1. K₃CoI₅ in Pnma: ML-r2SCAN+U+rVV10 maximum on-site magnetic moment 2.58 μ_B
2. Mn3S2(BS3) in Pbam: ML-r2SCAN+U maximum on-site magnetic moment 4.2 μ_B
3. GdIn₂ in I4₁/amd: ML-DFT-r2SCAN maximum on-site magnetic moment 7.3 μ_B
4. Nb6Cu7 in R-3m: ML-DFT-r2SCAN maximum on-site magnetic moment 0.325 μ_B
5. Mo2RuSi in F-43m: ML-DFT-r2SCAN maximum on-site magnetic moment 0.39 μ_B
6. NiAu₂BaO₄ in P2₁/c: ML-r2SCAN+U maximum on-site magnetic moment 1.51 μ_B
7. Ga15CrLa16Se48 in Cm: ML-PBE0 maximum on-site magnetic moment 2.99 μ_B
8. FePd₆AlB in P4/n: ML-DFT-r2SCAN maximum on-site magnetic moment 3.28 μ_B